Estimates, from a fitted model

At 300 K, LaSr3Yb4O12 (Im-3, cubic) has an ML-estimated lattice parameter a of 7.25 angstroms.
At 300 K, KSrF3 (Pm-3m) has an ML-estimated lattice parameter a of 4.849 angstroms.
At 300 K, NiLiH3Pd (P63/mmc) has an ML-estimated lattice parameter a of 3.805 angstroms.
At 300 K, LiCaAs (P4/nmm, tetragonal) has an ML-estimated lattice parameter a of 4.489 angstroms.
At 300 K, Cs2NaVF6 (Fm-3m, cubic) has an ML-estimated lattice parameter a of 9.92 angstroms.